Machine-learning estimates, not calculations

| Formula | Method | Remark | Interfacial work of separation [J m-2] |
|---|---|---|---|
| R-3m Y2C(0001) on Cmce CoGe2(111) | ML-r2SCAN+rVV10 | - | 2.75 |
| tetragonal AgGaSe2 (103) covered by bcc Nb (110) | ML-r2SCAN+rVV10 | this method failed a lab check: work of separation | 2.69 |
| TaN (10-10) [P-62m] covered by tetragonal SrGa4 (101) | ML-r2SCAN+rVV10 | - | 2.79 |
| rock-salt LiI (100) covered by cubic TiCoSb (100) | ML-r2SCAN+rVV10 | - | 1.06 |
| spinel ZnAl2S4 (100) covered by cubic V3Sb (110) | ML-r2SCAN+rVV10 | this method failed a lab check: work of separation | 3.27 |
| tetragonal Ba2CaWO6 (101) covered by ferroelectric orthorhombic HfO2 (210) | ML-r2SCAN+rVV10 | - | 1.55 |
| I4/mcm CuAl2(101) on Pnnm Bi2O2S(110) | ML-r2SCAN+rVV10 | this method failed a lab check: work of separation | 0.96 |
| hexagonal MnTe (0001) covered by tetragonal Ga2Te5 (100) | ML-r2SCAN+rVV10 | - | 0.6 |
| interface between La (001) and Ni2Si (101) | ML-r2SCAN+rVV10 | this method has passed no lab check, and failed one on pairs that react | 3.18 |
| rhombohedral ScAlCO (01-12) covered by C15 YNi2 (100) | ML-r2SCAN+rVV10 | this method failed a lab check: work of separation | 1.87 |
| hexagonal Nb2GaC (0001) covered by cubic LaRh2 (111) | ML-r2SCAN+rVV10 | - | 3.38 |
| rhombohedral Bi2Se3 (0001) covered by CsCl-type SmRh (100) | ML-r2SCAN+rVV10 | this method failed a lab check: work of separation | 2.31 |
| interface between CoAl (110) and SnO2 (101) | ML-r2SCAN+rVV10 | this method failed a lab check: a work of adhesion's change between two substrates | 2.71 |
| enargite-type Cu3PSe4 (010) covered by orthorhombic Y4C5 (010) | ML-r2SCAN+rVV10 | this method failed a lab check: work of separation | 3.21 |
| Fm-3m Pd(100) on P-3m1 AgScSe2(0001) | ML-r2SCAN+rVV10 | this method failed a lab check: work of separation | 1.61 |
| ilmenite-type CaSnO3 (10-14) covered by tetragonal NbPd3 (001) | ML-r2SCAN+rVV10 | this method failed a lab check: work of separation | 2.7 |
| δ-NbN (100) covered by tetragonal TiAl (110) | ML-r2SCAN+rVV10 | - | 2.41 |
| interface between CuAu (101) and polar orthorhombic hafnia-type ZrO2 (100) | ML-r2SCAN+rVV10 | this method failed a lab check: a work of adhesion's change between two substrates | 0.92 |
| hexagonal HfB2 (10-11) covered by hexagonal Zr5Si3 (10-10) | ML-r2SCAN+rVV10 | - | 4.03 |
| fcc Au (100) covered by cubic ScSe (100) | ML-r2SCAN+rVV10 | - | 1.85 |
| cubic ZrRh3 (110) covered by B2 TiTc (111) | ML-r2SCAN+rVV10 | - | 5.25 |
| PuBr3-type DyCl3 (001) covered by cubic ScSb (100) | ML-r2SCAN+rVV10 | this method failed a lab check: work of separation | 0.27 |
| Fdd2 Au2O3(110) on I-42d CdGeAs2(110) | ML-r2SCAN+rVV10 | - | 2.88 |
| Al(001) on PdCoO2(01−12) (delafossite structure) | ML-r2SCAN+rVV10 | this method has passed no lab check, and failed one on pairs that react | 2.81 |